At the ML-r2SCAN+rVV10 with HSE06 band edges level, the 1T-TaS$_{2}$/1L GeS contact (remark: this method failed a lab check) shows an n-type Schottky barrier height of 1.94 eV.
According to ML-r2SCAN meta-GGA, Y2Co2Mo6C7 in C2 (remark: without LO-TO splitting) has a highest Γ-point phonon frequency of 791 cm^-1.